These calculated values have been blurred a little, so none is exact.

Property: W_sep; system: the cubic NdZn(100)/cubic titanium nitride (100) interface; approximate r2SCAN+rVV10 value: about 1.2 J/m2.
In the approximate r2SCAN with HSE06 band edges description of the a-HfSiO₄/crystalline NbZrN₂ interface, with 2 O/nm² at the interface (remark: a learned potential made the glass; doubtful), the p-type barrier height is 4.28 eV.
For the E_seg (relative to bulk Al₀.₂₅Ga₀.₇₅N) for interstitial F at the Al₀.₂₅Ga₀.₇₅N/GaN(0001) interface (2.85×10¹⁴ atoms/cm²), the approximate HSE06 value is 0.0 eV.
Using approximate HSE06+SOC, we find that the CBO (In₀.₁₈₇₅Al₀.₀₆₂₅Ga₀.₇₅As − In₀.₈₁₂₅Ga₀.₁₈₇₅P) for the InGaP (In content 81.25%)/In₀.₁₈₇₅Al₀.₀₆₂₅Ga₀.₇₅As heterojunction (substrate: GaAs(001)) is -0.2 eV.
If you need the VBO (HfS₂ − InOCl) for InOCl on HfS2 (remark: this method failed a lab check: barrier for holes), approximate r2SCAN+rVV10 with HSE06 band edges gives about 2.06 eV.
For a Be-for-B substitution complexed with a Be-for-B substitution (Be_B–Be_B) in c-BN (remark: a level of Be_B–Be_B(0) may be missing), approximate HSE06 gives the (-/0) acceptor level above the valence band as 0.0 eV.
